Learned estimates of DFT results for real and hypothetical materials (not simulated directly):

We ran ML-HSE06 on a learned potential's paths on Ag migration by the vacancy mechanism in Ga6AgIrSe16 (Pnma) (charge: 1, path: the easiest) and found that its migration barrier is 1.2 eV.
We ran ML-HSE06 on a learned potential's paths on gold hopping between interstitial positions in TaAu2CuS4 (P-42m, No. 111) (ion charge: 1, path: the easiest) and found that its migration barrier is 0.3 eV.
We ran ML-HSE06 on a learned potential's paths on migration of the chromium vacancy in SnCrSbO6 (P-31c, No. 163) (ion charge: 2, path: the easiest) and found that its migration barrier is 3.9 eV.
When migration of the silver vacancy in PtAg3 (Pm-3m, No. 221) (ion charge: 1, path: the easiest) is calculated with ML-HSE06 on a learned potential's paths, the migration barrier is 0.7 eV.